Estimated by a model fitted to DFT

Calculations on interstitial Mn next to interstitial N in alpha-quartz GeO2 (P3121) with ML-estimated HSE06 hybrid DFT (remark: shallow levels aren't counted) yield a transition level above valence band (0/-1) of 4.94 eV.

Calculations on vacancy-mediated C diffusion on the Zn sublattice in O1 Zn1 (charge state 0) with ML-predicted r2SCAN meta-GGA yield a migration barrier of 2.49 eV.

Calculations on the Al_Si-F_i complex in zinc-blende Si0.5Ge0.5 (ordered mixed crystal) with surrogate HSE06 hybrid DFT yield a binding energy (positive if they attract) (Al_Si(-1) + F_i(+1) → Al_Si–F_i(0)) of 0.61 eV.

With ML-HSE06 hybrid DFT, we obtain for the Sr_Si-Be_i complex in Si a binding energy (positive if they attract) (Sr_Si(0) + Be_i(+1) → Sr_Si–Be_i(+1)) of 1.67 eV.

With surrogate HSE06 hybrid DFT, we obtain for the Hf_Ga-Se_P complex in Ga1 P1 (remark: shallow levels aren't counted) a transition level above valence band (+2/0) of 2.01 eV.

With ML-estimated HSE06 hybrid DFT, we obtain for N on O's site next to Ta on La's site in hexagonal La2O3 (P-3m1) (remark: shallow levels aren't counted) a transition level above valence band (+3/+1) of 1.89 eV.

Calculations on Ca on Ga's site next to Mo on Ga's site in beta-Ga2O3 (C2/m) with ML-predicted HSE06 hybrid DFT yield a binding energy (positive if they attract) (Fermi level at mid-gap) of 0.88 eV.

With surrogate r2SCAN meta-GGA, we obtain for vacancy-mediated C diffusion on the In sublattice in In1 P1 (charge state -2) a migration barrier of 2.85 eV.

Calculations on Zr hopping between interstitial positions in cuprite Cu2O (Pn-3m, #224) (charge state +2) with ML-predicted HSE06 hybrid DFT yield a migration barrier of 0.71 eV.

Calculations on Co hopping between interstitial positions in Se1 Zn1 (charge state 0) with ML-HSE06 hybrid DFT yield a migration barrier of 0.27 eV.

Calculations on Al on Si's site next to Sn on Si's site in Si2N2O (Cmc21) with ML-predicted HSE06 hybrid DFT yield a binding energy (positive if they attract) (between neutral defects) of 0.16 eV.

With ML-HSE06 hybrid DFT, we obtain for the Ta_Ge-Li_i complex in Ge (remark: shallow levels aren't counted) a transition level above valence band (+2/0) of 0.63 eV.